Surrogate-model predictions

bixbyite In2O3 (Ia-3), O_i defect next to Fe at an interstitial site
functional: ML-HSE06
pair binding energy (Fe_i(+1) + O_i(0) → Fe_i–O_i(+1)): 1.11 eV

monoclinic ZrO2 (P21/c), Ba in place of one Zr atom next to an extra, interstitial N atom
functional: ML-HSE06
neutral-state association energy: 2.93 eV

HfZrO4 (Pc), Ti_Hf substitutional defect immediately neighbouring Fe on the Zr sublattice, an ordered alloy
functional: surrogate HSE06
defect-pair binding energy for Fe_Zr(+1) + Ti_Hf(+2) → Fe_Zr–Ti_Hf(+3): -0.03 eV

rock-salt MgO, Nb_Mg-V_Mg complex
functional: estimated HSE06
pair binding energy at total charge +1: 2.78 eV

zinc-blende InP, nearest-neighbour pair of the F interstitial and the Zn-on-In substitution
functional: ML-estimated HSE06
binding energy (positive if they attract) (Zn_In(-1) + F_i(+1) → Zn_In–F_i(0)): 0.61 eV

wurtzite AlN, complex of Ti substituting for Al and a Li interstitial
functional: ML-predicted HSE06
energy lowering upon pairing, Ti_Al(-1) + Li_i(+1) → Ti_Al–Li_i(0): 1.18 eV

zinc-blende GaAs, As on the Ga sublattice and the Na_Ga substitutional defect side by side
functional: estimated HSE06
binding energy (positive if they attract) (between neutral defects): 2.25 eV

3C-SiC, Ge_Si substitution next to platinum substituting for silicon
functional: ML-predicted HSE06
reaction energy gain for Ge_Si(0) + Pt_Si(0) → Ge_Si–Pt_Si(0): -0.05 eV